{"formula": "BaSrMg2PbO6", "sg": "P-1", "case": "(110) surface, from the bulk band edges", "xc": "ML-DFT-r2SCAN", "ionization potential [eV]": 4.8}
{"formula": "chalcopyrite BeSiP₂", "case": "(110) facet, from the bulk band edges", "xc": "ML-DFT-HSE06", "ionization potential [eV]": 6.0}
{"formula": "AgMgCoF₆", "sg": "C2/c, no. 15", "case": "(100) facet, from the bulk band edges", "xc": "ML-r2SCAN+U", "ionization potential [eV]": 6.7}
{"formula": "Tl₂MnF₆", "sg": "F4̄3m, no. 216", "case": "(311) facet, from the bulk band edges", "xc": "ML-DFT-r2SCAN", "ionization potential [eV]": 7.4}
{"formula": "Be₂GeO₄", "sg": "C2/m, no. 12", "case": "(201) facet, from the bulk band edges", "xc": "ML-DFT-r2SCAN", "ionization potential [eV]": 7.9}
{"formula": "K₃BN₂", "sg": "C2/c, no. 15", "case": "(001) facet, from the bulk band edges", "xc": "ML-r2SCAN+rVV10", "ionization potential [eV]": 1.8}
{"formula": "BaCrIrO₆", "sg": "P312, no. 149", "case": "(0001) facet, from the bulk band edges", "xc": "ML-DFT-HSE06", "ionization potential [eV]": 3.7}
{"formula": "YAuO₃", "sg": "Pnma, no. 62", "case": "(001) facet, from the bulk band edges", "xc": "ML-DFT-HSE06", "ionization potential [eV]": 6.9}